Learned estimates of DFT results for possibly hypothetical materials (not calculations).

formula; symmetry; case; theory; remark; result
GaAs0.25Sb0.75/AlAs0.1875Sb0.8125 on GaSb(001); -; -; ML-HSE06 with spin–orbit coupling; this method failed a lab check; ΔEv (GaAs₀.₂₅Sb₀.₇₅ relative to AlAs₀.₁₈₇₅Sb₀.₈₁₂₅) 0.49 eV
Y3IrO6; R-3; interstitial Zn; an ML model of the study of a defect (r2SCAN, against HSE06's band edges); further charges may be stable; defect formation energy for a midgap Fermi level, minimized over the allowed atomic chemical potentials 3.78 eV
CaMg₄Au; #51; -; ML-DFT (r2SCAN); -; modulus of rigidity (G) 22.9 GPa
HfTi6Pd; Amm2; -; ML-DFT (r2SCAN); -; predicted energy band gap 0.00 eV
ScZn; #63; -; ML-DFT (r2SCAN); -; average linear thermal expansivity at T = 300 K 13.8 ppm/°C
LiMn₄I₆O₂; #58; -; ML-r2SCAN+U; -; hole effective mass 1.93 m_e
Zn3WO6; Pa-3; -; ML-DFT (r2SCAN); without LO-TO splitting; highest phonon wavenumber at q = 0 (without LO–TO splitting) 847 cm^-1
LaGa0.75In0.25O3/BaSnO3 on NdScO3(001); -; -; an ML model of a dielectric-dependent hybrid with spin–orbit coupling; this method failed a lab check; ΔEv (LaGa₀.₇₅In₀.₂₅O₃ relative to BaSnO₃) 0.60 eV